Properties predicted by machine learning for possibly hypothetical materials (not first-principles results).

an ML model of a learned potential predicts that a-Mg11As6Se53S30 has a density of 3.39 g/cm³.
an ML model of a learned potential predicts that a-Ge42Si16As4Te16Se22 has a density of 4.51 g/cm³.
an ML model of a learned potential gives amorphous 55Y2O3·45SiO2 a density of 4.49 g/cm³.
an ML model of a learned potential gives a-Te92Se8 a density of 5.80 g/cm³.
an ML model of a learned potential predicts that amorphous La70Si23Ta7 oxide has a density of 5.68 g/cm³.
an ML model of a learned potential gives a-Bi21Ge11Se68 a density of 4.74 g/cm³.
an ML model of a learned potential predicts that amorphous Al80Ti20 oxide has a density of 3.25 g/cm³.
an ML model of a learned potential predicts that amorphous As37Ge15Sb8Se40 has a density of 4.54 g/cm³.
an ML model of a learned potential gives amorphous 75.8SiO2·19.9Ta2O5·4.3La2O3 a density of 4.06 g/cm³.
an ML model of a learned potential gives amorphous 46Al2O3·25.4MgO·12.7Ta2O5·15.9SiO2 a density of 3.96 g/cm³.
an ML model of a learned potential gives amorphous 87SiO2·13Sc2O3 a density of 2.44 g/cm³.
an ML model of a learned potential gives a-Sr0.53Si0.47O1.015N0.303 a density of 3.76 g/cm³.